Q: What does ML-r2SCAN+rVV10 give for P-3m1 La2O2Se(0001) on F-43m CdS(110) (remark: this method failed a lab check)?
A: The work of separation is 0.62 J/m².

Task: estimate the ML-r2SCAN+rVV10 result for the (210) face of Ba3Sr9Bi4I12 (space group No. 223).
Answer: ionization potential 3.84 eV

Q: What does ML-r2SCAN+rVV10 give for the (01-16) face of Sc4Ga10Te25Pt6 (space group No. 164)?
A: The surface energy is 0.51 J/m².

Q: What does ML-r2SCAN+rVV10 give for melt-quenched amorphous Nb2O5-doped SiO2 (4.2 mol% Nb2O5) (remark: a learned potential made the glass)?
A: The Young's modulus is 64 GPa.

Q: What does ML-r2SCAN+rVV10 give for melt-quenched amorphous Se78Te10Ag7Ge5 (remark: a learned potential made the glass)?
A: The density is 4.86 g/cm³.

Task: estimate the ML-r2SCAN+U result for NiW2O7 (space group P21).
Answer: mean electron mass 2.05 electron masses

Q: What does ML-DFT-HSE06 give for Tm4Si2SeS2O7 (space group No. 141)?
A: The electronic permittivity is 4.58.

Task: estimate the ML-DFT-PBEsol result for the (010) face of ordered Sr0.5Ca1.5Te3 (space group No. 46).
Answer: work function 4.48 eV